crystal	method	remark	work of separation [J m-2]
tetragonal Sn(110) grown on cubic ZrO$_2$(110)	ML-r2SCAN+rVV10	this method failed a lab check	0.82
rhombohedral Ni$_3$S$_2$(10$\bar{1}$1) grown on tetragonal BaTiO$_3$(100)	ML-r2SCAN+rVV10	this method failed a lab check	0.95
ZnS(100) (Fm$\bar{3}$m) grown on orthorhombic SrCaSi(001)	ML-r2SCAN+rVV10	this method failed a lab check	1.22
Pnma TiSi(001) on R-3c Al2O3(0001)	ML-r2SCAN+rVV10	this method failed a lab check	1.55
SiO$_2$(101) (P4$_1$2$_1$2) grown on hexagonal Pd$_2$Ge(10$\bar{1}$0)	ML-r2SCAN+rVV10	this method failed a lab check	1.97
Fm-3m SrF2(111) on I-42d AgAlSe2(101), fit 2	ML-r2SCAN+rVV10	this method failed a lab check	0.63
cubic V$_3$Sb(111) grown on chalcopyrite CuBS$_2$(110)	ML-r2SCAN+rVV10	this method failed a lab check	2.72
orthorhombic Cs$_2$S$_3$(110) grown on tetragonal ZnP$_2$(001), fit 2	ML-r2SCAN+rVV10	this method failed a lab check	0.40
Fm-3m Pt(110) on Cmce Bi2TeO6(010)	ML-r2SCAN+rVV10	this method failed a lab check	1.78
orthorhombic perovskite SrRuO$_3$(010) grown on cubic Ti$_2$C(100)	ML-r2SCAN+rVV10	this method failed a lab check	5.50
P-62m Pd2Si(0001) on P63/m Nb3Te4(10-10)	ML-r2SCAN+rVV10	this method failed a lab check	1.72
β-BaB$_2$O$_4$(11$\bar{2}$0) grown on cubic NaF(100)	ML-r2SCAN+rVV10	this method failed a lab check	0.53
Cmcm Y3Ge4(001) on I41/amd YVO4(100)	ML-r2SCAN+rVV10	this method failed a lab check	1.31
chalcopyrite AgAlTe$_2$(101) grown on trirutile MgSb$_2$O$_6$(001)	ML-r2SCAN+rVV10	this method failed a lab check	1.70
cubic GaSb(100) grown on cubic ScNiSb(110)	ML-r2SCAN+rVV10	this method failed a lab check	1.71
Pm-3m LuMg(100) on I41/a CaZnF4(001), fit 2	ML-r2SCAN+rVV10	this method failed a lab check	2.67